Estimates from a network trained on simulations for materials that may not exist (not calculations)

- ScTe6Br3 (R-3c, rhombohedral): ML-r2SCAN and r2SCAN+rVV10 static relative permittivity 18.6
- Ga2ZnBaO5 (P21/m, monoclinic): ML-DFT-r2SCAN static relative permittivity 11.8
- C8H10N4O2 (P21/c, monoclinic): ML-r2SCAN and r2SCAN+rVV10 static relative permittivity 4.11
- Hf2AgNa3O6 (C2/m, monoclinic): ML-r2SCANh static relative permittivity 13.6
- Fe3BiO6 (P212121, orthorhombic): ML-r2SCAN+U and HSE06 static relative permittivity 25.4
- Al2MnSe2Te2 (C2, monoclinic): ML-r2SCAN and HSE06 static relative permittivity 8.3
- MoCrTi3Zr3N12 (Cmc21, orthorhombic): ML-DFT-r2SCAN static relative permittivity 49.9
- BMg2VO6 (P-1): ML-DFT-r2SCAN static relative permittivity 9.0
- NiBeMgO3 (P3m1, trigonal): ML-DFT-HSE06 static relative permittivity 10.2
- IrSbTe (P213, cubic): ML-DFT-r2SCAN static relative permittivity 23.9
- Ba2Gd2O7 (Imma): ML-DFT-r2SCAN static relative permittivity 20.8
- Ag2AlIO6 (Fm-3m): ML-DFT-r2SCAN static relative permittivity 16.7
- Hg2CuAl6O12 (Fd-3m, cubic): ML-r2SCANh static relative permittivity 12.8
- RuFeGe3 (P-4c2, tetragonal): ML-DFT-r2SCAN static relative permittivity 84
- Ti2EuPrO7 (C2/m, monoclinic): ML-DFT-r2SCAN static relative permittivity 46.7
- TaO5P (Pna21, orthorhombic): ML-DFT-r2SCAN static relative permittivity 16.5